{"compound": "In (101)–rock salt-structured LiCl (110) interface", "method": "ML-r2SCAN+rVV10 with HSE06 band edges", "n-type SBH [eV]": 3.7}
{"compound": "triclinic Nb6Cu5Bi4Se7S5(010) surface", "space_group": "P1, #1", "method": "ML-r2SCAN+rVV10", "vacuum work function [eV]": 4.6}
{"compound": "monoclinic LaCoO3", "space_group": "C2/c, #15", "method": "ML-r2SCANh", "estimated band-gap energy [eV]": 1.8}
{"compound": "NaNbO3/NaTa0.75Nb0.25O3 heterojunction, pseudomorphic on PbTiO3(001)", "method": "an ML model of a dielectric-dependent hybrid + spin-orbit coupling", "remark": "this method failed a lab check", "barrier height for holes going from the first layer to the second layer [eV]": 0.1}
{"compound": "rhombohedral CeCaF6", "space_group": "R-3, #148", "method": "ML-hybrid DFT (HSE06)", "estimated band-gap energy [eV]": 5.5}
{"compound": "Nb3Ni3Au4", "space_group": "Cmmm", "system": "neutral Au vacancy, Au-rich", "method": "ML-DFT (r2SCAN)", "E_form [eV]": 1.0}
{"compound": "Ba3La2Cu2PtO10", "space_group": "C2/m", "method": "ML-hybrid DFT (HSE06)", "ion-clamped dielectric constant": 4.5}
{"compound": "CuNi2SbO6", "space_group": "R3", "method": "ML-hybrid DFT (HSE06)", "estimated band-gap energy [eV]": 1.6}